Estimated by a model fitted to DFT

1. anatase TiO2 [I41/amd], substitutional Al on the Ti site as a nearest neighbour of W at a site normally held by Ti: surrogate HSE06 (remark: shallow levels aren't counted) CBM-referenced depth of ε(+2/+1) 3.08 eV
2. beta-Si3N4, Hf_Si-C_i complex: estimated HSE06 (remark: shallow levels aren't counted) transition level below conduction band (+2/+1) 4.83 eV
3. bixbyite In2O3, 1NN complex of Sc at a site normally held by In with Ga occupying one In site: ML-HSE06 (remark: shallow levels aren't counted) charge transition level (+1/0) below the conduction band minimum 2.08 eV
4. diamond cubic Si [Fd-3m], Au occupying one Si site in the first coordination shell of a single Ag atom replacing Si: surrogate HSE06 (remark: shallow levels aren't counted) +1/0 transition level relative to the CBM (downward) 1.05 eV
5. c-BN, Cl substituting for N paired with Y substituting for B: surrogate HSE06 (remark: shallow levels aren't counted) ε(+2/+1) measured down from the conduction band edge 1.13 eV
6. zircon-type HfSiO4, nearest-neighbour pair of the Fe-on-Hf substitution and In on the Hf sublattice: ML-estimated HSE06 (remark: shallow levels aren't counted) distance of the +1/0 level below the conduction band 6.71 eV
7. 4H-SiC, nearest-neighbor pair of an extra, interstitial Mn atom and B substituting for C: ML-predicted HSE06 (remark: shallow levels aren't counted) energy of the +2/+1 transition below the conduction band bottom 2.23 eV
8. polar orthorhombic HfO2, Te on O's site next to W on Hf's site: estimated HSE06 (remark: shallow levels aren't counted) transition level below conduction band (0/-1) 1.5 eV
9. germanium, Bi on Ge's site next to Pd on Ge's site: ML-predicted HSE06 (remark: shallow levels aren't counted) 0/-1 level below the conduction band minimum 0.38 eV
10. zinc-blende GaAs [F-43m], Sn_Ga substitution paired with a Cl atom at an interstitial site: ML-HSE06 (remark: shallow levels aren't counted) distance of the +2/0 level below the conduction band 1.01 eV
11. α-Al2O3, one As atom in place of a host Al atom with the F_O substitutional defect as its nearest neighbour: surrogate HSE06 (remark: shallow levels aren't counted) charge transition level (+2/+1) below the conduction band minimum 5.01 eV
12. diamond, single Ru atom replacing C adjacent to one Co atom in an interstitial position: ML-estimated HSE06 (remark: shallow levels aren't counted) CBM-referenced depth of ε(+1/0) 2.41 eV
13. HfZrO4 [Pc], substitutional Si on the Hf sublattice beside Ag at a Zr site, an ordered alloy: surrogate HSE06 (remark: shallow levels aren't counted) transition level below conduction band (-3/-5) 0.09 eV
14. β-Ga2O3, La on Ga's site next to Li on Ga's site: ML-HSE06 (remark: shallow levels aren't counted) CBM-referenced depth of ε(+1/0) 3.01 eV